Calculated results with some random noise added

Calculations on diffusion of interstitial oxygen in 4H-silicon carbide (#186) (charge state -2) with approximate r2SCAN yield a barrier to migration along the (0 0 1) plane of 2.71 eV. With approximate r2SCAN, we obtain for Pd migration by the interstitial mechanism in BeO (P63mc) (wurtzite, charge +2) a barrier to long-range migration in three dimensions of 0.93 eV. With approximate r2SCAN, we obtain for diffusion of interstitial copper in hexagonal lanthanum oxide (#164) (charge state +1) a barrier to migration along the (0 0 1) plane of 0.27 eV. Calculations on diffusion of interstitial carbon in germanium (Ge) (charge state 0, unpaired electrons: 2) with approximate HSE06 yield a barrier to long-range migration in three dimensions of 0.66 eV. Calculations on Ge migration by the vacancy mechanism in CoSi2 (Fm-3m) (fluorite-type, on Co's site, paired with a vacancy of Co) with approximate r2SCAN (remark: In r2SCAN the search met a form with two or more host atoms on other elements' sites, 1.7 eV under the path's top) yield a barrier to long-range migration in three dimensions of 2.77 eV. Calculations on diffusion of interstitial nickel in silicon (Si) (charge state 0) with approximate r2SCAN yield a barrier to long-range migration in three dimensions of 0.71 eV. Calculations on Cl migration by the vacancy mechanism in TiO2 (P42/mnm) (rutile, on O's site, paired with a vacancy of O, charge +3) with approximate HSE06 yield a barrier to long-range migration in three dimensions of 2.2 eV. With approximate r2SCAN, we obtain for the niobium–vacancy pair moving on the cobalt sublattice in hcp cobalt (#194) a barrier to long-range migration in three dimensions of 0.36 eV. With approximate r2SCAN, we obtain for Zn migration by the interstitial mechanism in ZrO2 (P42/nmc) (tetragonal, charge +2) (remark: r2SCAN's barrier changed by +0.35 eV from the smaller supercell to the larger, so it may not be converged in the cell's size; With this defect the whole of the smaller supercell can distort from the tetragonal structure, and fall in r2SCAN by 0.3 eV; The lowest form's or the saddle's largest moves, in the smaller cell and then in HSE06, add up to over 0.8 Å, so HSE06's value is less sure) a barrier to long-range migration in three dimensions of 1.9 eV. Calculations on Ga migration by the interstitial mechanism in ZnS (F-43m) (zinc-blende, charge +1) with approximate HSE06 yield a barrier to long-range migration in three dimensions of 0.63 eV. Calculations on Co migration by the vacancy mechanism in TiN (Fm-3m) (rock-salt, on Ti's site, paired with a vacancy of Ti) with approximate r2SCAN (remark: The lowest form has the vacancy as far from the guest as the definition allows, so they may repel, and be kept together only by the definition) yield a barrier to long-range migration in three dimensions of 3.59 eV. Calculations on diffusion of interstitial sodium in indium phosphide (InP) (charge state +1) with approximate r2SCAN yield a barrier to long-range migration in three dimensions of 0.92 eV. Calculations on F migration by the vacancy mechanism in LaAlO3 (R-3c) (rhombohedral, on O's site, paired with a vacancy of O, charge +1) with approximate HSE06 (remark: At the highest saddle the closed shell isn't the lowest electronic state) yield a barrier to long-range migration in three dimensions of 3.37 eV. With approximate HSE06, we obtain for diffusion of interstitial phosphorus in garnet YAG (#230) (charge state +5) a barrier to long-range migration in three dimensions of 2.58 eV. With approximate r2SCAN, we obtain for Si migration by the interstitial mechanism in Al2O3 (R-3c) (corundum, charge +4) (remark: r2SCAN's barrier changed by +0.51 eV from the smaller supercell to the larger, so it may not be converged in the cell's size) a barrier to long-range migration in three dimensions of 3.21 eV. Calculations on Hf migration by the interstitial mechanism in WS2 (P63/mmc) (bulk 2H, charge 0) with approximate r2SCAN (remark: In r2SCAN a form with the displaced host atom further from the guest, or the host further rearranged, lies up to 0.2 eV below the lowest compact form; If the spin changes on the way, to 2 unpaired electrons, the barrier in r2SCAN could be as low as 0.64 eV; If the spin changes on the way, to 2 unpaired electrons, the barrier in HSE06 could be as low as 0.69 eV) yield a barrier to migration along the (0 0 1) plane of 0.94 eV. Calculations on Ti migration by the interstitial mechanism in BN (F-43m) (zinc-blende, charge +2) with approximate r2SCAN yield a barrier to long-range migration in three dimensions of 0.83 eV. Calculations on diffusion of interstitial ruthenium in fluorite-type calcium fluoride (#225) (charge state +1, unpaired electrons: 3) with approximate r2SCAN (remark: 1 of the search's elastic bands or relaxations gave no result, which could hide a lower path; r2SCAN's barrier changed by -0.36 eV from the smaller supercell to the larger, so it may not be converged in the cell's size) yield a barrier to long-range migration in three dimensions of 3.05 eV. With approximate r2SCAN, we obtain for the nitrogen–vacancy pair moving on the oxygen sublattice in monoclinic hafnium oxide (#14) (charge state +1) an E_m along [1 -1 0] of 2.01 eV. With approximate r2SCAN, we obtain for diffusion of interstitial calcium in diamond-cubic carbon (#227) (charge state +2, unpaired electrons: 2) (remark: In r2SCAN a form with the displaced host atom further from the guest, or the host further rearranged, lies up to 0.6 eV below the lowest compact form; If the spin changes on the way, to 0 unpaired electrons, the barrier in r2SCAN could be as low as 2.29 eV, or lower if opposite spins part; If the spin changes on the way, to 0 unpaired electrons, the barrier in HSE06 could be as low as 2.50 eV, or lower if opposite spins part) a barrier to long-range migration in three dimensions of 2.36 eV. Calculations on Cr migration by the interstitial mechanism in GeO2 (P3121) (α-quartz, charge +2, unpaired electrons: 4) with approximate r2SCAN yield an E_m along [0 0 1] of 0.54 eV. Calculations on Li migration by the interstitial mechanism in GaN (P63mc) (wurtzite, charge +1) with approximate r2SCAN yield an E_m along [0 0 1] of 1.29 eV.